Estimates from a network trained on simulations for known or invented materials (not first-principles results)

orthorhombic RbLiTa3Nb13O41 [Cmcm, #63], (0 1 0) surface by ML-r²SCAN+rVV10 -> E_vac − E_VBM 6.27 eV
monoclinic Gd(SH)2Cl [P21/m, #11], (0 0 1) surface by ML-r2SCAN meta-GGA -> E_vac − E_VBM 6.61 eV
monoclinic FeOsO4 [P2/c, #13], (0 1 0) surface by ML-r2SCAN meta-GGA -> E_vac − E_VBM 5.78 eV
monoclinic CuNbVO6 [C2/m, #12], (0 0 1) surface by ML-r2SCAN meta-GGA -> E_vac − E_VBM 7.49 eV